compound  space group  theory  DOS at the Fermi level [per eV per atom]
Ca<sub>3</sub>NbO<sub>6</sub>  P2<sub>1</sub>/c, monoclinic  ML-r²SCAN  0.305